SrZnHf2O6 (C2/c), at 300 K | ML-r2SCAN | kL (no isotope scattering): 3.11 W/m·K
KVO3 (potassium metavanadate) (R-3) | ML-r2SCAN+rVV10 | κL (avg., isotopically pure, 300 K, r2SCAN-BTE): 3.00 W/m·K